Output of a DFT surrogate for real and hypothetical materials (not first-principles results).

compound	method	n-type Schottky barrier [eV]
Tl(0001) in contact with Ga2O3(11−20) (corundum structure)	ML-r2SCAN+rVV10 with HSE06 band edges	0.26
Cu(111) in contact with TiO2(001) (anatase structure)	ML-r2SCAN+rVV10 with HSE06 band edges	0.18